According to ML-r2SCAN+rVV10 with HSE06 band edges, MoO<sub>3</sub>(100) covered by RuAl(110) has an E<sub>c</sub> − E<sub>F</sub> at the interface of 0.3 eV. At the ML-r2SCAN+rVV10 with HSE06 band edges level, Ta(110) on NaCl(110) (rock salt structure) shows an E<sub>c</sub> − E<sub>F</sub> at the interface of 1.7 eV. At the ML-r2SCAN+rVV10 with HSE06 band edges level, α-silicon nitride-structured Si<sub>3</sub>N<sub>4</sub>(10−10) covered by Re(0001) shows an E<sub>c</sub> − E<sub>F</sub> at the interface of 3.9 eV. According to ML-r2SCAN+rVV10 with HSE06 band edges, YOF(0001) covered by RuAl(110) has an E<sub>c</sub> − E<sub>F</sub> at the interface of 3.0 eV. According to ML-r2SCAN+rVV10 with HSE06 band edges, InTaO<sub>4</sub>(−111) covered by Bi(0001) has an E<sub>c</sub> − E<sub>F</sub> at the interface of 2.0 eV. At the ML-r2SCAN+rVV10 with HSE06 band edges level, polar orthorhombic hafnia-structured ZrO<sub>2</sub>(100) covered by Cu(111) shows an E<sub>c</sub> − E<sub>F</sub> at the interface of 1.4 eV. At the ML-r2SCAN+rVV10 with HSE06 band edges level, NaF(110) covered by Bi(0001) shows an E<sub>c</sub> − E<sub>F</sub> at the interface of 4.2 eV. At the ML-r2SCAN+rVV10 with HSE06 band edges level, Li<sub>3</sub>PO<sub>4</sub>(110) covered by Ce(111) shows an E<sub>c</sub> − E<sub>F</sub> at the interface of 3.0 eV. According to ML-r2SCAN+rVV10 with HSE06 band edges, CaCO<sub>3</sub>(10−14) covered by Zn(0001) has an E<sub>c</sub> − E<sub>F</sub> at the interface of 3.5 eV. According to ML-r2SCAN+rVV10 with HSE06 band edges, W(110) on PbO(001) (litharge structure) has an E<sub>c</sub> − E<sub>F</sub> at the interface of 0.6 eV. At the ML-r2SCAN+rVV10 with HSE06 band edges level, Sn(100) on ZrO2-ended BaZrO3(001) (cubic perovskite structure) shows an E<sub>c</sub> − E<sub>F</sub> at the interface of 1.5 eV. At the ML-r2SCAN+rVV10 with HSE06 band edges level, LaAlO<sub>3</sub>(11−20) covered by Pt(001) shows an E<sub>c</sub> − E<sub>F</sub> at the interface of 2.3 eV. According to ML-r2SCAN+rVV10 with HSE06 band edges, Ta<sub>2</sub>O<sub>5</sub>(110) covered by Zn(0001) has an E<sub>c</sub> − E<sub>F</sub> at the interface of 1.6 eV. According to ML-r2SCAN+rVV10 with HSE06 band edges, SnO<sub>2</sub>(101) covered by Sn(100) has an E<sub>c</sub> − E<sub>F</sub> at the interface of -0.2 eV. At the ML-r2SCAN+rVV10 with HSE06 band edges level, Na<sub>2</sub>O(111) covered by Sb(0001) shows an E<sub>c</sub> − E<sub>F</sub> at the interface of 2.6 eV. At the ML-r2SCAN+rVV10 with HSE06 band edges level, ThO<sub>2</sub>(111) covered by Ta(110) shows an E<sub>c</sub> − E<sub>F</sub> at the interface of 1.8 eV. At the ML-r2SCAN+rVV10 with HSE06 band edges level, Li<sub>3</sub>PO<sub>4</sub>(110) covered by La(111) shows an E<sub>c</sub> − E<sub>F</sub> at the interface of 3.0 eV. At the ML-r2SCAN+rVV10 with HSE06 band edges level, LiTaO<sub>3</sub>(10−10) covered by Ir(001) shows an E<sub>c</sub> − E<sub>F</sub> at the interface of 1.9 eV. At the ML-r2SCAN+rVV10 with HSE06 band edges level, MgF<sub>2</sub>(100) covered by Al(111) shows an E<sub>c</sub> − E<sub>F</sub> at the interface of 2.1 eV. At the ML-r2SCAN+rVV10 with HSE06 band edges level, KBr(110) covered by Ni(001) shows an E<sub>c</sub> − E<sub>F</sub> at the interface of 1.9 eV. According to ML-r2SCAN+rVV10 with HSE06 band edges, BaO(110) covered by Ni(001) has an E<sub>c</sub> − E<sub>F</sub> at the interface of 0.7 eV. According to ML-r2SCAN+rVV10 with HSE06 band edges, SnO<sub>2</sub>(101) covered by Nb(110) has an E<sub>c</sub> − E<sub>F</sub> at the interface of -0.3 eV. According to ML-r2SCAN+rVV10 with HSE06 band edges, BeO(11−20) covered by Cr(110) has an E<sub>c</sub> − E<sub>F</sub> at the interface of 4.8 eV. At the ML-r2SCAN+rVV10 with HSE06 band edges level, corundum-structured In<sub>2</sub>O<sub>3</sub>(11−20) covered by Nb(110) shows an E<sub>c</sub> − E<sub>F</sub> at the interface of -0.7 eV. According to ML-r2SCAN+rVV10 with HSE06 band edges, Sr<sub>2</sub>TiO<sub>4</sub>(001) covered by TiN(001) has an E<sub>c</sub> − E<sub>F</sub> at the interface of -0.1 eV. At the ML-r2SCAN+rVV10 with HSE06 band edges level, tetragonal zirconia-structured HfO<sub>2</sub>(001) covered by CuPd(110) shows an E<sub>c</sub> − E<sub>F</sub> at the interface of 2.1 eV. At the ML-r2SCAN+rVV10 with HSE06 band edges level, NaTaO<sub>3</sub>(120) covered by Os(0001) shows an E<sub>c</sub> − E<sub>F</sub> at the interface of 0.7 eV. According to ML-r2SCAN+rVV10 with HSE06 band edges, YAlO<sub>3</sub>(100) covered by Ga(010) has an E<sub>c</sub> − E<sub>F</sub> at the interface of 3.1 eV. At the ML-r2SCAN+rVV10 with HSE06 band edges level, CoAl(110) on LaScO3(010) (orthorhombic perovskite structure) shows an E<sub>c</sub> − E<sub>F</sub> at the interface of 2.9 eV. At the ML-r2SCAN+rVV10 with HSE06 band edges level, V(110) on Al2SiO5(101) (andalusite structure) shows an E<sub>c</sub> − E<sub>F</sub> at the interface of 2.4 eV. According to ML-r2SCAN+rVV10 with HSE06 band edges, Pt3Sn(111) on Ga2O3(01−12) (corundum structure) has an E<sub>c</sub> − E<sub>F</sub> at the interface of 1.7 eV. According to ML-r2SCAN+rVV10 with HSE06 band edges, CuPd(110) on LiYF4(101) (scheelite structure) has an E<sub>c</sub> − E<sub>F</sub> at the interface of 4.6 eV.